Estimates for ideal, clean interfaces

P21/m Ir4Si5(001) on Fm-3m Th(100)
functional: ML-estimated r2SCAN+rVV10
work of separation: 3.31 J/m²

tetragonal FeNi(101) grown on orthorhombic TaNi$_{3}$(001)
functional: ML-estimated r2SCAN+rVV10
work of separation: 4.82 J/m²

orthorhombic Nb$_{3}$B$_{4}$(101) grown on cubic PdCu$_{3}$(110)
functional: ML-estimated r2SCAN+rVV10
work of separation: 4.2 J/m²

Im-3m Ta(110) on P-43m Cu3TaS4(110)
functional: ML-estimated r2SCAN+rVV10
remark: this method failed a lab check: work of separation
work of separation: 2.47 J/m²